Values estimated by a neural network (not calculations):

ML-r2SCAN run on Cr3MoSc2 (C2/m) finished: plasma frequency = 2.05 eV
ML-HSE06 run on Co3Cs5O40Tc10Zn2 (Pmn2_1) finished: predicted band gap = 1.32 eV
an ML model of the study of adsorption in HSE06+D4 (starting from r2SCAN+rVV10's structures) run on TaW (Cmmm), (010) facet finished: adsorption energy of O by HSE06+D4 = -2.38 eV
ML-r2SCAN run on Bi2Mg2Se5 (C2/m) finished: energy of formation = -0.83 eV per atom
ML-r2SCAN run on B7Hf4Si (P-6m2) finished: bulk modulus = 231 GPa
ML-r2SCAN+rVV10 run on cubic TaN(100) on Zr2Ni(110), lattice match 2 (remark: this method failed a lab check) finished: work of separation = 3.37 J/m²
ML-r2SCAN+rVV10 run on Ag2ZnSiS4(010) on As2O5(101) (remark: this method failed a lab check) finished: work of separation = 0.72 J/m²
ML-HSE06 run on C4H6Cl2N2SiV (P-1) finished: predicted band gap = 3.66 eV
ML-r2SCAN run on TlCa3AgTe4 (P-3m1) finished: shear modulus = 18.9 GPa
ML-r2SCAN run on AlGe2Zr4 (P6_3/mmc), (10-12) facet finished: surface energy = 1.77 J/m²
ML-r2SCAN run on Li2O6SbTa (R3) (remark: without LO-TO splitting) finished: top optical phonon = 853 cm⁻¹
ML-r2SCAN run on CaSi gate on a-HfO2 (remark: a learned potential made the glass; this method failed a lab check) finished: effective work function = 3.27 eV
ML-r2SCAN with HSE06 band edges run on Ca2N/β-Ga2O3(-201) interface (remark: this method failed a lab check) finished: electron barrier = -0.25 eV
ML-HSE06+SOC run on GaN/In0.375Ga0.625N on GaN(0001) (remark: this method failed a lab check) finished: electron barrier from the first layer into the second = -0.96 eV
ML-PBEsol+SOC run on Rh2Sb3Sr3 (Cmcm) finished: resistivity at 300 K = 66 μΩ cm
ML-HSE06 run on AlBa3O8SbSr (Cmmm) finished: predicted band gap = 4.43 eV
ML-RPBE run on CoLa6NiSn2 (I4/mmm), (001) facet finished: adsorption energy of H by RPBE = -0.33 eV
ML-r2SCAN+rVV10 run on SrS(100) on FeNi3(110) (remark: this method failed a lab check) finished: work of separation = 1.50 J/m²
ML-r2SCAN run on Al4IrPt3Y2 (P-4m2) finished: plasma frequency = 4.31 eV
ML-r2SCAN+rVV10 with HSE06 band edges run on TaB2(10-12)/LiI(100) interface (remark: this method failed a lab check) finished: electron barrier = 2.25 eV
ML-HSE06 run on As9Ge2P3Se13Y24 (P3m1) finished: predicted band gap = 0.00 eV
ML-r2SCAN+rVV10 run on Bi2Ca6Rh (P-62m) finished: bulk modulus = 38.0 GPa
ML-r2SCAN+rVV10 run on a-Ti0.54Li0.25Mg0.21O1.415 (remark: a learned potential made the glass) finished: density = 3.51 g/cm³
ML-HSE06+SOC run on In0.6875Ga0.3125As0.75P0.25/GaSb on InP(001) (remark: this method failed a lab check) finished: electron barrier from the first layer into the second = 0.85 eV
ML-r2SCAN run on AsB3P2 (Cc) finished: bulk modulus = 162 GPa
ML-r2SCAN with HSE06's shift run on amorphous As9P6Se85 (remark: a learned potential made the glass; this method failed a lab check) finished: predicted Tauc gap = 1.49 eV
ML-r2SCAN run on Sc(BO3)(TeO3) (P2) finished: electronic permittivity by r2SCAN = 3.75
ML-r2SCAN run on Au6CuSn (P4/mmm) finished: bulk modulus = 134 GPa
ML-r2SCAN+U and HSE06 run on LaO3V (R-3) finished: electronic permittivity = 4.83
ML-r2SCAN+rVV10 with HSE06 band edges run on NiSb(0001)/Bi2Te3(0001) interface (remark: this method failed a lab check) finished: electron barrier = -0.64 eV
ML-r2SCAN, quasi-harmonic to first order run on La2N11Sr7W2 (P2/c) finished: mean linear thermal expansion at 300 K by r2SCAN = 10.1 10⁻⁶/K
ML-r2SCAN run on LaFeBi2 (P21/m) finished: shear modulus = 24.7 GPa